Ge2Ti2W (P4/mbm)
functional: ML-r2SCAN
elastic tensor component C66: 103.5 GPa

Ca5Pb5Se2Tl2 (P-1)
functional: ML-r2SCAN
elastic tensor component C66: 18.9 GPa

AuCo3Ga4La2 (P-4m2)
functional: ML-r2SCAN
elastic tensor component C66: 26.7 GPa

CaIrLaZn (Amm2)
functional: ML-r2SCAN
elastic tensor component C66: 30.3 GPa